A fitted model's guesses (not first-principles results).

- amorphous Ta59Al21Bi20 oxide: ML-r2SCAN+rVV10 (remark: a learned potential made the glass) formation energy -2.8 eV atom⁻¹
- ZrAg in contact with β-Ga2O3(100): ML-r2SCAN with HSE06 band edges (remark: this method failed a lab check) n-type Schottky barrier 0.1 eV
- C8H16Cu4I4S4 (P4/n): ML-r2SCAN+rVV10 shear modulus μ 8 GPa
- MgZnPoTeO6 (P21/c), (100) surface: ML-r2SCAN+rVV10 ionisation energy 6.0 eV
- amorphous Sb28Se55S17 (at.%): ML-HSE06 (remark: a learned potential made the glass) predicted band gap excluding tail states 1.5 eV
- MgRu2O5 (Imm2): ML-PBEsol predicted band-gap energy 0.0 eV
- D0a TaNi3(010)/cubic RbF(100) interface: ML-r2SCAN+rVV10 with HSE06 band edges (remark: this method failed a lab check) n-type Schottky barrier 1.0 eV
- Ba2Sr2GeTe2 (Cm), Te vacancy, in the growth that favours it most: ML-r2SCAN+rVV10 with HSE06 band edges (remark: further charges may be stable) formation energy with the Fermi level at midgap 0.6 eV
- In0.3125Ga0.6875As0.75Sb0.25/In0.1875Al0.8125As0.5625Sb0.4375 on InP(001): ML-HSE06 + SOC (remark: this method failed a lab check) conduction band discontinuity ΔEc (positive if higher in the second layer) 0.8 eV
- Ba4NaAgI2O12 (P-1), at T = 300 K: ML-r2SCAN κ_lat without phonon-isotope scattering 0.9 W/(m K)
- LiAsTeO6 (P-421m), Mg_As: ML-HSE06 (remark: further charges may be stable) transition level ε(0/-) measured from the VBM 0.8 eV
- HfMg4Ge3S3O9 (I-42m), at 300 K: ML-r2SCAN κ_lat without phonon-isotope scattering 8 W/(m K)
- amorphous (SiO2)0.693(La2O3)0.203(B2O3)0.105: ML-r2SCAN+rVV10 (remark: a learned potential made the glass) E 65 GPa
- Pnma Ni2Si(001) on Pmc21 AlGaN2(010) [wurtzite (10-10)]: ML-r2SCAN+rVV10 with HSE06 band edges (remark: this method failed a lab check) n-type Schottky barrier 2.0 eV
- ZnBi2O4 (Fd-3m): ML-r2SCAN incompressibility 110 GPa
- Sc2PtGa8 (P4/mmm): ML-r2SCAN plasma frequency ωp 5.3 eV
- HgGa2GeAs4 (I-4): ML-r2SCAN E_form -0.2 eV atom⁻¹
- (100)-oriented TiNb2B2 surface (P4/mbm): ML-r2SCAN WF 3.7 eV
- amorphous (Ta2O5)0.459(ZrO2)0.496(Sc2O3)0.045: ML-r2SCAN with HSE06's shift (remark: a learned potential made the glass; this method failed a lab check) predicted Tauc gap energy ET 4.8 eV
- (10-11)-oriented Y2Sc3Cu surface (P63/mmc): an ML model of the study of adsorption in HSE06 (starting from r2SCAN+rVV10's structures) HSE06 adsorption energy of S -3.9 eV
- Sr2CaWO6 (P21/c), Er_Ca, under the most favorable growth conditions for the defect: ML-r2SCAN with HSE06 band edges (remark: further charges may be stable) formation energy with the Fermi level at midgap -1.5 eV
- (112)-oriented FeCoB surface (P4/mbm): ML-r2SCAN WF 4.5 eV
- LaScAg2Ge2 (P3m1): ML-r2SCAN predicted band-gap energy 0.0 eV
- Ca8SnGe2 (C2/m): ML-r2SCAN E_form -0.5 eV atom⁻¹